rhombohedral NaInSe2 (01-12) with a trirutile MgSb2O6 (100) overlayer | ML-r²SCAN+rVV10 with HSE06 band edges | valence offset (film less substrate) -2.23 eV
tetragonal BaTiO3 (110) with a SnSe (100) (Pnma) overlayer | ML-r²SCAN+rVV10 with HSE06 band edges | valence offset (film less substrate) 2.80 eV
hexagonal BN (0001) with a hexagonal CdSe (11-20) overlayer | ML-r²SCAN+rVV10 with HSE06 band edges | valence offset (film less substrate) 0.70 eV
Pbam PbZrO3(001) on F-43m BN(100), fit 2 | ML-r²SCAN+rVV10 with HSE06 band edges | valence offset (film less substrate) -1.35 eV
C2/m SrBi2O4(100) on Pca21 ZrO2(110) | ML-r²SCAN+rVV10 with HSE06 band edges | valence offset (film less substrate) 0.46 eV
monoclinic Ga2Se3 (010) with a cubic Na2S (111) overlayer | ML-r²SCAN+rVV10 with HSE06 band edges | valence offset (film less substrate) -0.85 eV
trigonal MgBr2 (0001) with a trigonal CaMg2Bi2 (0001) overlayer | ML-r²SCAN+rVV10 with HSE06 band edges | valence offset (film less substrate) 5.01 eV
hexagonal ZnO (10-10) with a cubic InP (110) overlayer | ML-r²SCAN+rVV10 with HSE06 band edges | valence offset (film less substrate) 1.52 eV
Fm-3m AgCl(100) on P-4m2 InGaAs2(001) [zincblende (100)] | ML-r²SCAN+rVV10 with HSE06 band edges | valence offset (film less substrate) -1.33 eV
rhombohedral NiCl2 (0001) with an orthorhombic Sr3P4 (110) overlayer | ML-r²SCAN+rVV10 with HSE06 band edges | valence offset (film less substrate) 2.61 eV
rhombohedral Al2O3 (01-12) with a monoclinic BiVO4 (110) overlayer | ML-r²SCAN+rVV10 with HSE06 band edges | valence offset (film less substrate) 0.76 eV
scheelite CaWO4 (001) with a rhombohedral NiBr2 (0001) overlayer | ML-r²SCAN+rVV10 with HSE06 band edges | valence offset (film less substrate) 1.25 eV